* C13H13N3O2S in P-1, no. 2: ML-HSE06 electronic contribution to the dielectric constant 3.04
* MgNa4O16P4Zn3 in P-1, no. 2: ML-HSE06, on the structure from r²SCAN+U electronic contribution to the dielectric constant 2.49
* Pb2SnS(TeS3)2ClF in P21: ML-r2SCAN electronic contribution to the dielectric constant 7.16
* Cs2LiNbS4 in Fddd, no. 70: ML-r²SCAN and r²SCAN+rVV10 electronic contribution to the dielectric constant 3.54